{"formula": "La2ZnPtO6", "sg": "No. 14", "case": "Zr at the La position (Zr_La)", "xc": "ML-r2SCAN with HSE06 band edges", "remark": "further charges may be stable", "acceptor ionization energy (0/-) [eV]": 2.54}
{"formula": "Y4InHg4Bi4Sb2", "sg": "No. 140", "xc": "ML-DFT-r2SCAN", "shear modulus [GPa]": 23.3}
{"formula": "CaZrO3(001) (orthorhombic perovskite structure) with a Sr(111) overlayer", "xc": "ML-r2SCAN+rVV10", "remark": "this method failed a lab check", "W_sep [J/m²]": 0.93}
{"formula": "Ta3AuC2", "sg": "No. 164", "xc": "ML-DFT-PBEsol", "ρ(300 K) [μΩ·cm]": 33.7}
{"formula": "C5H5LiClNO", "sg": "P-1", "xc": "ML-r2SCAN+rVV10", "valence-band hole effective mass [mₑ]": 6.8}
{"formula": "Pnma YCuS2(100) on I41/amd ScVO4(101)", "xc": "ML-r2SCAN+rVV10", "remark": "this method failed a lab check", "W_sep [J/m²]": 0.85}
{"formula": "amorphous SiO2/HfO2 with an oxide layer of Tm, at 10.9×10¹⁴ cations/cm²", "xc": "ML-DFT-r2SCAN", "remark": "a learned potential made the glass; this method failed a lab check; the HfO2 is largely crystalline", "threshold voltage shift [V]": -0.244}
{"formula": "Al2Bi2Mo2S3O9", "sg": "No. 6", "xc": "ML-DFT-HSE06", "estimated Eg [eV]": 1.71}
{"formula": "lithium oxybromide (Li3OBr)", "sg": "No. 194", "case": "(10-10) face, from the bulk band edges", "xc": "ML-DFT-HSE06", "valence band maximum below the vacuum level [eV]": 6.21}
{"formula": "La3Sn7 contact on AlN(0001)", "xc": "ML-DFT-r2SCAN", "interface energy E_int [J/m²]": 1.39}
{"formula": "LaSi2P6", "sg": "No. 36", "case": "P monovacancy (V_P)", "xc": "ML-r2SCAN with HSE06 band edges", "remark": "further charges may be stable", "(+/0) level relative to the valence band maximum [eV]": 0.76}
{"formula": "In0.375Ga0.625As0.8125Sb0.1875/Al0.8125In0.1875As, pseudomorphic on InP(001)", "xc": "ML-HSE06 with spin–orbit coupling", "remark": "this method failed a lab check", "conduction-band offset (second layer minus the first layer) [eV]": 0.69}
{"formula": "Al with Cd in solid solution (900 K)", "xc": "ML-DFT-r2SCAN", "Gibbs energy of GB segregation [eV]": -0.37}
{"formula": "Rh2Al11", "sg": "No. 217", "case": "Rh and Al on each other's sites, charge: 0", "xc": "ML-DFT-r2SCAN", "formation energy of a pair of neighbouring anti-site defects [eV]": 1.41}
{"formula": "C6H14Cl6N2Cd", "sg": "No. 166", "xc": "ML-r2SCAN+rVV10", "electron band mass [mₑ]": 1.14}
{"formula": "amorphous SiO2/HfO2 with a mixed-oxide dipole layer (75% P, 25% Pr)", "xc": "ML-DFT-r2SCAN", "remark": "a learned potential made the glass; this method failed a lab check; the HfO2 is largely crystalline", "threshold voltage shift [V]": -0.513}
{"formula": "In2GaAlP4", "sg": "P2221", "case": "(001) surface", "xc": "ML-DFT-r2SCAN", "valence band maximum below the vacuum level [eV]": 5.34}
{"formula": "Hf3Ge7O20", "sg": "No. 10", "xc": "ML-DFT-r2SCAN", "bulk modulus B0 [GPa]": 221}
{"formula": "glassy Ge0.27Si0.09As0.13Se0.51", "xc": "ML-r2SCAN+D3", "remark": "a learned potential made the glass", "energy of formation per atom [eV atom⁻¹]": -0.16}
{"formula": "magnesium zirconate (MgZrO3)", "sg": "No. 148", "case": "(10-11) face", "xc": "an ML model of the study of adsorption in HSE06+D4 (starting from r2SCAN's structures)", "adsorption energy ΔE_H calculated with HSE06+D4 [eV]": 1.13}
{"formula": "ScGa3S6", "sg": "R3", "xc": "ML-r2SCAN and r2SCAN+rVV10", "high-frequency dielectric constant": 8.4}
{"formula": "K2GeSe3", "sg": "No. 2", "case": "As at the Ge position (As_Ge)", "xc": "ML-DD-RSH-CAM", "remark": "further charges may be stable", "(+/0) level relative to the valence band maximum [eV]": 1.82}
{"formula": "amorphous Cr61P22Al12Si5 oxide", "xc": "ML-r2SCAN+rVV10", "remark": "a learned potential made the glass", "ΔE_form [eV atom⁻¹]": -2.32}
{"formula": "In0.5Al0.1875Ga0.3125As/AlSb0.0625P0.9375, pseudomorphic on InP(001)", "xc": "ML-HSE06 with spin–orbit coupling", "remark": "this method failed a lab check", "conduction-band offset (second layer minus the first layer) [eV]": 0.08}
{"formula": "Cd0.8125Zn0.1875Se/InAs0.1875P0.625Sb0.1875, pseudomorphic on GaSb(110)", "xc": "ML-HSE06 with spin–orbit coupling", "remark": "this method failed a lab check", "conduction-band offset (second layer minus the first layer) [eV]": -0.09}
{"formula": "amorphous Al72Si23Ca5 oxynitride with 17% N", "xc": "ML-r2SCAN+rVV10", "remark": "a learned potential made the glass", "ΔE_form [eV atom⁻¹]": -2.81}
{"formula": "Re", "sg": "P63/mmc", "case": "dilute Ga solute", "xc": "ML-DFT-r2SCAN", "ΔH_sol (elemental solute reference) [eV]": 0.36}
{"formula": "iron tetrachloride (FeCl4)", "sg": "No. 2", "case": "(010) face", "xc": "ML-r2SCAN+rVV10", "specific surface energy [J/m²]": 0.11}
{"formula": "LaGdC7N9O2", "sg": "No. 4", "xc": "ML-DFT-r2SCAN", "total (electronic + ionic) dielectric constant": 6.6}
{"formula": "SrWIrO6", "sg": "No. 5", "xc": "ML-DFT-HSE06", "estimated Eg [eV]": 1.66}
{"formula": "SrYZn4BiSb3", "sg": "No. 156", "xc": "ML-DFT-r2SCAN", "bulk modulus B0 [GPa]": 51.7}
{"formula": "HfNbNi6", "sg": "P-6m2", "xc": "ML-DFT-r2SCAN", "estimated Eg [eV]": 0.00}